# Properties predicted by machine learning for real and hypothetical materials (not first-principles results)

Crystal, Theory, Remark, Electron barrier from the first layer into the second [eV]
"β-Al0.5Ga1.5O3/β-Al1.25In0.5Ga0.25O3, coherently strained to (010)-oriented β-Al0.75Ga1.25O3", an ML model of a dielectric-dependent hybrid + spin-orbit coupling, this method failed a lab check, -0.2